CoPtGa2 in Fm-3m, (100) surface | ML-RPBE | RPBE adsorption energy of H: -0.10 eV
amorphous Mo96Al4 oxide | ML-r2SCAN+rVV10 (remark: a learned potential made the glass) | density (d): 4.52 g cm⁻³